Surrogate-model predictions

[ML-estimated r2SCAN+rVV10] CuZn(110) on Ta-ended TaN(10−12) (tungsten carbide structure) (remark: this method has passed no lab check, and failed one on pairs that react): work of separation = 3.35 J/m²
[ML-estimated r2SCAN+rVV10] Sr(111) deposited on MgO(001) (remark: this method failed a lab check: a work of adhesion's change between two substrates): work of separation = 0.27 J/m²
[ML-estimated r2SCAN+rVV10] orthorhombic W2C(010)/rock-salt KI(110) interface (remark: this method failed a lab check: work of separation): work of separation = 0.94 J/m²
[ML-estimated r2SCAN+rVV10] Ni(001) deposited on Mo-ended Mo3Si(110) (remark: this method has passed no lab check, and failed one on pairs that react): work of separation = 4.85 J/m²
[ML-estimated r2SCAN+rVV10] tetragonal BaSrTi2O6(110) [perovskite (100)]/perovskite CaSnO3(010) interface: work of separation = 2.96 J/m²
[ML-estimated r2SCAN+rVV10] trigonal MgI2(0001)/rhombohedral NdAlO3(10-11) interface: work of separation = 0.31 J/m²
[ML-estimated r2SCAN+rVV10] monazite NdPO4(001)/anti-Ruddlesden–Popper Ca4Bi2O(001) interface: work of separation = 0.85 J/m²
[ML-estimated r2SCAN+rVV10] cubic TiC(100)/cubic FeNi3(111) interface: work of separation = 3.38 J/m²